Estimated by a model fitted to DFT

cubic GeTe(110) covered by YPt3(100); ML-r²SCAN+rVV10 (remark: this method failed a lab check: work of separation); work of separation 2.62 J m-2
ScPt3(100) covered by Mo(100); ML-r²SCAN+rVV10; work of separation 4.75 J m-2
Pm-3m YbHg(110) on F-43m ScNiSb(110); ML-r²SCAN+rVV10 (remark: this method failed a lab check: work of separation); work of separation 1.96 J m-2
LiZn(100) covered by W5Si3(100); ML-r²SCAN+rVV10; work of separation 2.17 J m-2
NaCl(100) covered by TmNiSb(100); ML-r²SCAN+rVV10; work of separation 0.53 J m-2
I4/mmm SrGa4(101) on Pnma SrNbO3(010); ML-r²SCAN+rVV10; work of separation 1.41 J m-2
R3m CsGeI3(11-20) on I4/mmm Tb2O2Te(103); ML-r²SCAN+rVV10; work of separation 0.42 J m-2
LuPd(111) covered by Ru(10-11); ML-r²SCAN+rVV10; work of separation 3.74 J m-2
MgB4(101) covered by Pd4S(110); ML-r²SCAN+rVV10 (remark: this method failed a lab check: work of separation); work of separation 3.46 J m-2
KAuO2(011) covered by ThSe(100); ML-r²SCAN+rVV10 (remark: this method failed a lab check: work of separation); work of separation 2.9 J m-2
Rh(111)/orthorhombic perovskite-structured LaInO3(001) interface; ML-r²SCAN+rVV10 (remark: this method failed a lab check: a work of adhesion's change between two substrates); work of separation 1.94 J m-2
ErMg(110) covered by Sr(0001); ML-r²SCAN+rVV10; work of separation 1.27 J m-2
Cu3Au(111) on LaAlO3(11−20) (rhombohedral perovskite structure); ML-r²SCAN+rVV10 (remark: this method failed a lab check: a work of adhesion's change between two substrates); work of separation 1.06 J m-2
Al(001)/Zr-ended orthorhombic perovskite-structured SrZrO3(010) interface; ML-r²SCAN+rVV10 (remark: this method failed a lab check: a work of adhesion's change between two substrates); work of separation 1.21 J m-2
Pna21 BiInO3(010) on P4mm PbTiO3(100); ML-r²SCAN+rVV10; work of separation 1.55 J m-2
Pm-3m Cu3Au(100) on R-3c LaAlO3(11-20); ML-r²SCAN+rVV10 (remark: this method failed a lab check: work of separation); work of separation 1.25 J m-2